Q: What does ML-HSEsol give for ordered Mg₀.₅Cd₀.₅SiAs₂ (space group I-4)?
A: The ΔEf is -0.29 eV atom⁻¹.

Q: What does ML-DFT (r2SCAN) give for BiLu₃B₂O₉ (space group Cm)?
A: The ΔEf is -3.06 eV atom⁻¹.

Q: What does ML-DFT (r2SCAN) give for AuTbSb₂ (space group P4/nmm)?
A: The ΔEf is -0.74 eV atom⁻¹.

Q: What does ML-DFT (r2SCAN) give for Si₂O₃Cl₂ (space group R-3)?
A: The ΔEf is -2.49 eV atom⁻¹.